A fitted model's guesses (not first-principles results):

Calculations on K3GdSc2O6 [C2/m] with ML-DFT (r2SCAN) yield a r2SCAN high-frequency relative permittivity of 3.63. With ML-r²SCAN+rVV10, we obtain for NaTl2ScCl6(001) surface [P21/c] (from the bulk band edges) an ionization potential (IP) of 6.99 eV.